Compound  Space group  Theory  Result
NaIn3P2Se2  P-4m2  ML-r²SCAN+rVV10, quasi-harmonic to first order  mean linear thermal expansion at 300 K by r2SCAN 5 10⁻⁶/K
TaNiCu  P-31m  ML-r²SCAN, quasi-harmonic to first order  mean linear thermal expansion at 300 K by r2SCAN 9 10⁻⁶/K
CaCuP  P63/mmc  ML-r²SCAN  mean linear thermal expansion at 300 K 14 ppm/K
Y2Cu3Al  R-3m  ML-r²SCAN, quasi-harmonic to first order  mean linear thermal expansion at 300 K by r2SCAN 14 10⁻⁶/K
MgTi2O5  Cmcm  ML-r²SCAN  mean linear thermal expansion at 300 K 7 ppm/K
Ti4Mo8Mg3  I4/mmm  ML-r²SCAN, quasi-harmonic to first order  mean linear thermal expansion at 300 K by r2SCAN 8 10⁻⁶/K
Fe5Co2  R-3m  ML-r²SCAN, quasi-harmonic to first order  mean linear thermal expansion at 300 K by r2SCAN 9 10⁻⁶/K
Mg2Zn3Se3S2O16  I-4  ML-r²SCAN, quasi-harmonic to first order  mean linear thermal expansion at 300 K by r2SCAN 8 10⁻⁶/K
CaY2Al6  I4_1/amd  ML-r²SCAN, quasi-harmonic to first order  mean linear thermal expansion at 300 K by r2SCAN 13 10⁻⁶/K
Co2IrWO6  Pmn2_1  ML-r²SCAN, quasi-harmonic to first order  mean linear thermal expansion at 300 K by r2SCAN 6 10⁻⁶/K
Ta4AuBe  P4/mcc  ML-r²SCAN, quasi-harmonic to first order  mean linear thermal expansion at 300 K by r2SCAN 7 10⁻⁶/K
FeNi5Pd2  P321  ML-r²SCAN, quasi-harmonic to first order  mean linear thermal expansion at 300 K by r2SCAN 12 10⁻⁶/K